Learned estimates of DFT results for real and hypothetical materials.

β-Ga0.75Al1.25O3/β-Al0.25In0.5Ga1.25O3 heterostructure (substrate: β-Al1.5Ga0.5O3(−201))
functional: an ML model of a dielectric-dependent hybrid+SOC
remark: this method failed a lab check
hole barrier from the first layer into the second: -0.7 eV

β-AlGa0.5In0.5O3/β-Ga0.5Al1.5O3 heterostructure (substrate: β-Al0.25Ga1.75O3(010))
functional: an ML model of a dielectric-dependent hybrid+SOC
remark: this method failed a lab check
hole barrier from the first layer into the second: 0.1 eV

β-AlGaO3/β-Ga1.25Al0.75O3 heterostructure (substrate: β-Ga2O3(001))
functional: an ML model of a dielectric-dependent hybrid+SOC
remark: this method failed a lab check
hole barrier from the first layer into the second: -0.1 eV

β-In0.5Al1.5O3/β-Ga0.5Al1.5O3 heterostructure (substrate: β-Ga2O3(001))
functional: an ML model of a dielectric-dependent hybrid+SOC
remark: this method failed a lab check
hole barrier from the first layer into the second: 0.0 eV

Ag0.5Na0.5SbO3/SrTiO3 heterostructure (substrate: K0.5Ag0.5NbO3(001))
functional: an ML model of a dielectric-dependent hybrid+SOC
remark: this method failed a lab check
hole barrier from the first layer into the second: 0.2 eV

Na0.5K0.5TaO3/BiSc0.5Al0.5O3 heterostructure (substrate: CaZr0.5Ge0.5O3(001))
functional: an ML model of a dielectric-dependent hybrid+SOC
remark: this method failed a lab check
hole barrier from the first layer into the second: -1.0 eV

β-Ga1.5Al0.5O3/β-Al1.25In0.25Ga0.5O3 heterostructure (substrate: β-AlIn0.5Ga0.5O3(−201))
functional: an ML model of a dielectric-dependent hybrid+SOC
remark: this method failed a lab check
hole barrier from the first layer into the second: 0.2 eV

Ba0.5Pb0.5Hf0.75Ti0.25O3/Sr0.5Ca0.5Zr0.5Ti0.5O3 on SrGeO3(001)
functional: an ML model of a dielectric-dependent hybrid+SOC
remark: this method failed a lab check
hole barrier from the first layer into the second: 1.1 eV